According to ML-r2SCAN+rVV10, Mn2 Rh1 Te6 (P-31m, #162) has a bulk modulus of 37.5 GPa.
According to ML-r2SCAN+U, Ca3 Fe1 Li1 O6 (R-3c, #167) has a bulk modulus of 116 GPa.
According to ML-r²SCAN, Li2 Te3 Ti1 (P-1, #2) has a bulk modulus of 28.3 GPa.
According to ML-r²SCAN, K3NbO3S (P21/m) has a bulk modulus of 27.2 GPa.
At the ML-r²SCAN level, KZnH2F (Pnma) shows a bulk modulus of 26.4 GPa.
According to ML-r²SCAN, NaRe3Te2 (C2/m) has a bulk modulus of 49.0 GPa.
According to ML-r²SCAN, Ir15 Rh4 Sc1 Ti6 V12 (Pmmm, #47) has a bulk modulus of 256 GPa.
At the ML-r²SCAN level, Pt1 Sn2 Sr1 (Cmcm, #63) shows a bulk modulus of 67 GPa.
At the ML-r2SCAN+rVV10 level, Ac1 Bi1 S3 (R3m, #160) shows a bulk modulus of 42.4 GPa.
At the ML-PBEsol level, Co4Rh5Pt (Amm2) shows a bulk modulus of 258 GPa.
According to ML-PBEsol, Co3 Ge1 Zr4 (P1, #1) has a bulk modulus of 148 GPa.
According to ML-r2SCAN+rVV10, Li2InS (Fm-3m) has a bulk modulus of 40.6 GPa.
At the ML-r²SCAN level, Cr6 Mn1 Te12 V1 (P312, #149) shows a bulk modulus of 49.3 GPa.
At the ML-r2SCAN+U level, I1 Ir1 O6 W1 (P321, #150) shows a bulk modulus of 74 GPa.
According to ML-r2SCAN+rVV10, NaCuSb (P4/nmm) has a bulk modulus of 41.6 GPa.
According to ML-r2SCAN+rVV10, BaHg3Lu2Ru2O12 (Pn-3) has a bulk modulus of 170 GPa.